Crystal & Symmetry & Theory & Zero-point energy correction [meV/atom] \\
\hline
YCuSn & P-62m, hexagonal & ML-r2SCAN & 24.3 \\